ML-r²SCAN shifted to the HSE06 gap + SOC predicts that SrCa2TeI2O4 in P-1 has an index of refraction along c at a wavelength of 589 nm of 2.01.
ML-r²SCAN+rVV10 shifted to the HSE06 gap gives HLaOF2 in Pbca an index of refraction along c at a wavelength of 589 nm of 1.65.
ML-r²SCAN shifted to the HSE06 gap predicts that trigonal IrRbTeO6 in P312 has an index of refraction along c at a wavelength of 589 nm of 1.98.
ML-r²SCAN+rVV10 shifted to the HSE06 gap gives Sr2CdAs2 in Cmc21 an index of refraction along c at a wavelength of 589 nm of 3.51.
ML-r²SCAN shifted to the HSE06 gap gives trigonal V2Mg2BaO8 in P-3 an index of refraction along c at a wavelength of 589 nm of 1.82.
ML-r²SCAN shifted to the HSE06 gap gives monoclinic HgCsF4 in C2/c an index of refraction along c at a wavelength of 589 nm of 1.83.
ML-r²SCAN+rVV10 shifted to the HSE06 gap gives orthorhombic Sn2Ga4InTlTe10Se5 in Iba2 an index of refraction along c at a wavelength of 589 nm of 3.97.
ML-r²SCAN shifted to the HSE06 gap predicts that rhombohedral SrTa2O11P2 in R-3m has an index of refraction along c at a wavelength of 589 nm of 1.88.
ML-r²SCAN+rVV10 shifted to the HSE06 gap gives orthorhombic CdLaNaSe3 in Cmcm an index of refraction along c at a wavelength of 589 nm of 2.62.
ML-r²SCAN shifted to the HSE06 gap predicts that rhombohedral PbCdBi2O6 in R-3 has an index of refraction along c at a wavelength of 589 nm of 2.48.
ML-r²SCAN shifted to the HSE06 gap + SOC predicts that tetragonal BiOCl in P4/nmm has an index of refraction along c at a wavelength of 589 nm of 2.38.
ML-r²SCAN+rVV10 shifted to the HSE06 gap gives rhombohedral UYBa3S6 in R-3c an index of refraction along c at a wavelength of 589 nm of 2.41.
ML-r²SCAN shifted to the HSE06 gap gives orthorhombic U3Ra4BaO14 in Cmce an index of refraction along c at a wavelength of 589 nm of 2.04.
ML-r²SCAN shifted to the HSE06 gap gives orthorhombic Be6Si6Ge3As14 in P212121 an index of refraction along c at a wavelength of 589 nm of 3.68.
ML-r²SCAN shifted to the HSE06 gap gives Ca3TiGe7F39 in P321 an index of refraction along c at a wavelength of 589 nm of 1.41.
ML-r²SCAN+rVV10 shifted to the HSE06 gap predicts that orthorhombic Zr2AtCl5 in Amm2 has an index of refraction along c at a wavelength of 589 nm of 1.87.